Estimates, from a fitted model

Columns: ML-estimated E_g [eV]; ML-estimated polycrystalline Young's modulus [GPa]; ML-estimated high-frequency dielectric constant; ML-estimated formation enthalpy per atom [eV/atom]; ML-estimated Debye temperature θ_D [K]
H₈O₈OsSr₂ is 2.06 57 3.1 -1.56 346
NbO₄Re is 1.03 261 7.7 -2.24 488
Mg3PdS2(BS3)2 [C2/m] is 2.15 54 5.2 -0.97 314
orthorhombic Na₂PdS₂ [Cmc2₁, No. 36] is 1.50 46.0 5.6 -0.97 270
CuGa₀.₆Cr₀.₄O₂ is 2.86 158 5.3 -1.66 458
EuFeGe₀.₉₇Sn₀.₀₃Se₄ is 1.58 47.9 7.9 -0.94 204
Ga₂GeK₂Se₆ is 2.31 30.4 5.1 -0.92 182
AgO₆SbW is 2.97 115 4.4 -1.61 323
LuMo₀.₁W₀.₉O₄Cl is 3.62 72 3.5 -2.69 258
O₅Sn₂Tb is 3.62 187 4.2 -2.57 446
AlHNi₃O₄ is 2.46 184 4.4 -1.65 537
CaMn₃O₁₀Sm₂ is 1.70 238 6.1 -2.78 553
Hg3Bi2(SeBr4)2 [C2/m] is 2.58 22.9 5.8 -0.61 115
BaH₃K is 4.31 36.2 3.2 -0.49 266
GaSbSe₄Tl₂ is 1.42 27.8 9 -0.45 141
InS₆Sc₃ is 1.96 86 6.8 -1.81 346
Sn₀.₉₇V₀.₀₃O₂ is 3.78 261 4.0 -2.00 553
Ba₂LaLiS₄ is 3.21 65 5.0 -2.24 260
Ca₂GeSe₆W is 1.35 52 7.6 -1.06 215
KGe2P3 is 1.47 49.6 8 -0.30 289
Ba2SbH14C4Br3 is 3.05 20.1 3.4 -0.54 211
CsTb2Ag3O5 is 2.85 77 4.5 -2.07 243
Ba₀.₆CO₃Pb₀.₄ is 4.46 62 3.3 -2.06 288
WSe₁.₀₅Te₀.₉₅ is 1.12 79 14 -0.38 201